Task: estimate the ML-HSE06 with spin–orbit coupling result for Si/Si0.78125Ge0.21875 on Ge(110) (remark: this method failed a lab check).
Answer: barrier height for holes going from the first layer to the second layer -0.11 eV

Q: What does ML-HSE06 with spin–orbit coupling give for the junction between In0.0625Ga0.9375As0.6875P0.3125 and ZnMgS (Zn fraction 0.1875), strained to GaAs (001) (remark: this method failed a lab check)?
A: The barrier height for holes going from the first layer to the second layer is 2.24 eV.

Task: estimate the ML-HSE06 with spin–orbit coupling result for the junction between AlGaN (Al fraction 0.1875) and In0.125Al0.375Ga0.5N, strained to AlN (10−10) (remark: this method failed a lab check).
Answer: barrier height for holes going from the first layer to the second layer -0.08 eV

Q: What does ML-HSE06 with spin–orbit coupling give for the junction between InAlP (In fraction 0.75) and Zn0.4375Cd0.5625S0.6875Te0.3125, strained to InAs0.875P0.125 (110) (remark: this method failed a lab check)?
A: The barrier height for holes going from the first layer to the second layer is 0.10 eV.

Q: What does ML-HSE06 with spin–orbit coupling give for the junction between GaSb and GaAsSb (Sb fraction 0.875), strained to Zn0.8125Mg0.1875Te (001) (remark: this method failed a lab check)?
A: The barrier height for holes going from the first layer to the second layer is 0.01 eV.

Task: estimate the ML-HSE06 with spin–orbit coupling result for In0.3125Ga0.6875Sb/Al0.3125Ga0.6875Sb on In0.125Al0.875Sb(001) (remark: this method failed a lab check).
Answer: barrier height for holes going from the first layer to the second layer 0.13 eV

Q: What does ML-HSE06 with spin–orbit coupling give for the junction between CdTe and HgCdTe (Hg fraction 0.125), strained to CdTe (001) (remark: this method failed a lab check)?
A: The barrier height for holes going from the first layer to the second layer is -0.07 eV.

Task: estimate the ML-HSE06 with spin–orbit coupling result for the junction between In0.6875Al0.3125P0.625Sb0.375 and In0.125Al0.1875Ga0.6875As, strained to MgS0.0625Te0.9375 (001) (remark: this method failed a lab check).
Answer: barrier height for holes going from the first layer to the second layer -0.11 eV

Task: estimate the ML-HSE06 with spin–orbit coupling result for the junction between InGaAs (In fraction 0.375) and In0.5Ga0.5As0.9375P0.0625, strained to In0.6875Ga0.3125As (001) (remark: this method failed a lab check).
Answer: barrier height for holes going from the first layer to the second layer 0.07 eV

Task: estimate the ML-HSE06 with spin–orbit coupling result for the junction between InGaAs (In fraction 0.875) and GaP, strained to InP (001) (remark: this method failed a lab check).
Answer: barrier height for holes going from the first layer to the second layer 0.18 eV

Task: estimate the ML-HSE06 with spin–orbit coupling result for the junction between AlGaAs (Al fraction 0.9375) and CdZnS (Cd fraction 0.375), strained to Ge (110) (remark: this method failed a lab check).
Answer: barrier height for holes going from the first layer to the second layer 1.14 eV

Q: What does ML-HSE06 with spin–orbit coupling give for the junction between In0.1875Ga0.8125As0.5625Sb0.4375 and InAs, strained to InP (001) (remark: this method failed a lab check)?
A: The barrier height for holes going from the first layer to the second layer is 0.26 eV.

Task: estimate the ML-HSE06 with spin–orbit coupling result for Ge0.875Sn0.125/Zn0.75Mg0.25S0.375Se0.5625Te0.0625 on Si(001) (remark: this method failed a lab check).
Answer: barrier height for holes going from the first layer to the second layer 1.95 eV

Q: What does ML-HSE06 with spin–orbit coupling give for Si0.71875Ge0.28125/Al0.625Ga0.375As0.5P0.5 on GaAs(110) (remark: this method failed a lab check)?
A: The barrier height for holes going from the first layer to the second layer is 0.62 eV.

Task: estimate the ML-HSE06 with spin–orbit coupling result for Zn0.625Mg0.375S0.6875Te0.3125/CdS0.5625Te0.4375 on Zn0.575Cd0.425Se(001) (remark: this method failed a lab check).
Answer: barrier height for holes going from the first layer to the second layer -0.33 eV

Task: estimate the ML-HSE06 with spin–orbit coupling result for the junction between AlAsP (P fraction 0.75) and In0.3125Al0.1875Ga0.5As, strained to Si0.75Ge0.25 (001) (remark: this method failed a lab check).
Answer: barrier height for holes going from the first layer to the second layer -1.03 eV

Task: estimate the ML-HSE06 with spin–orbit coupling result for the junction between GaAsSb (Sb fraction 0.9375) and AlGaSb (Al fraction 0.25), strained to InAs (001) (remark: this method failed a lab check).
Answer: barrier height for holes going from the first layer to the second layer 0.08 eV

Q: What does ML-HSE06 with spin–orbit coupling give for the junction between AlGaAs (Al fraction 0.125) and Ge, strained to In0.3125Ga0.6875As (110) (remark: this method failed a lab check)?
A: The barrier height for holes going from the first layer to the second layer is -0.65 eV.

Task: estimate the ML-HSE06 with spin–orbit coupling result for the junction between ZnCdSe (Zn fraction 0.25) and CdMgTe (Cd fraction 0.125), strained to Zn0.25Cd0.75Se (001) (remark: this method failed a lab check).
Answer: barrier height for holes going from the first layer to the second layer -0.47 eV

Task: estimate the ML-HSE06 with spin–orbit coupling result for the junction between In0.5625Ga0.4375P0.9375Sb0.0625 and SiGe (Ge fraction 0.0625), strained to GaAs (001) (remark: this method failed a lab check).
Answer: barrier height for holes going from the first layer to the second layer -0.09 eV

Task: estimate the ML-HSE06 with spin–orbit coupling result for In0.875Ga0.125As0.875Sb0.125/Ga0.25Al0.75As0.75P0.25 on InP(001) (remark: this method failed a lab check).
Answer: barrier height for holes going from the first layer to the second layer 0.57 eV

Q: What does ML-HSE06 with spin–orbit coupling give for the junction between InGaAs (In fraction 0.9375) and InAlAs (In fraction 0.0625), strained to InP (110) (remark: this method failed a lab check)?
A: The barrier height for holes going from the first layer to the second layer is 0.54 eV.

Q: What does ML-HSE06 with spin–orbit coupling give for Hg0.5Mg0.5S0.5Te0.5/In0.75Ga0.25As0.4375Sb0.5625 on InP0.5Sb0.5(001) (remark: this method failed a lab check)?
A: The barrier height for holes going from the first layer to the second layer is -0.83 eV.

Q: What does ML-HSE06 with spin–orbit coupling give for In0.5625Al0.4375As0.3125P0.6875/In0.875Al0.125As on InAs(001) (remark: this method failed a lab check)?
A: The barrier height for holes going from the first layer to the second layer is -0.16 eV.